Estimated by a model fitted to DFT

According to estimated HSE06, Zn on O's site next to Zr on Ga's site in InGaZnO4 in P2/m (an ordered alloy) (remark: shallow levels aren't counted) has a transition level ε(0/-) measured from the VBM of 2.28 eV.
According to ML-predicted HSE06, oxygen at an interstitial site adjacent to iron at an interstitial site in 4H-SiC (remark: shallow levels aren't counted) has a transition level ε(0/-) measured from the VBM of 2.29 eV.
At the estimated HSE06 level, substitutional molybdenum on the hafnium site adjacent to a hafnium-on-oxygen antisite defect in monoclinic HfO$_{2}$ in P2$_{1}$/c (remark: shallow levels aren't counted) shows a transition level ε(+/0) measured from the VBM of 3.77 eV.
At the estimated HSE06 level, Si on Zr's site next to interstitial F in HfZrO4 in Pc (an ordered alloy) (remark: shallow levels aren't counted) shows a transition level ε(0/-) measured from the VBM of 1.3 eV.
At the ML-predicted HSE06 level, interstitial carbon adjacent to a platinum substitutional in diamond (C) shows an E$_{b}$ for Pt$_{C}^{×}$ + C$_{i}^{×}$ ⇌ (Pt$_{C}$–C$_{i}$)$^{×}$ (isolated defects minus complex) of 4.2 eV.
According to ML-predicted HSE06, substitutional selenium on the fluorine site adjacent to substitutional hafnium on the calcium site in alpha-CaF$_{2}$ (remark: shallow levels aren't counted) has a transition level ε(5+/4+) measured from the VBM of 1.16 eV.
According to estimated HSE06, W on Zr's site next to interstitial F in monoclinic ZrO2 in P21/c (remark: shallow levels aren't counted) has a transition level ε(0/-) measured from the VBM of 3.81 eV.
At the ML-HSE06 level, manganese at an interstitial site adjacent to substitutional lanthanum on the boron site in cubic BN shows an E$_{b}$ for neutral defects (isolated defects minus complex) of 0.83 eV.